glassy 69.3SiO2–23.5Sc2O3–7.2La2O3 (mol%) by ML-r2SCAN (remark: a learned potential made the glass) => predicted bandgap energy with band tails included 4.34 eV
hexagonal Au2Ag3Cs (P6/mmm, hexagonal) by ML-r2SCAN => room-temperature resistivity 11.0 μΩ-cm
Mg3Cd21Se16S8 (P4/mmm) by ML-r²SCAN+rVV10 => formation energy -0.79 eV/atom
orthorhombic GaZnFrF6 (Imma, orthorhombic) by ML-r2SCAN => predicted Eg 4.68 eV
trigonal ordered Hg0.125Zn0.875O (P3m1, trigonal), zinc-on-mercury antisite defect, at the allowed chemical potentials that minimize its formation energy by ML-r²SCAN with HSE06 band edges (remark: further charges may be stable) => defect formation energy at mid-gap -0.28 eV
triclinic VCsSe2S (P-1, triclinic) by ML-HSE06 => predicted Eg 1.20 eV
glassy 60.4HfO2–29.2SrO–4.2La2O3–6.2BaO (mol%) by ML-r²SCAN with HSE06's shift (remark: a learned potential made the glass; this method failed a lab check) => predicted optical band gap Eg from the Tauc plot 5.43 eV
alpha-ErLiO2 by ML-r2SCAN (remark: without LO-TO splitting) => highest-frequency Γ mode without LO–TO splitting 505 cm^-1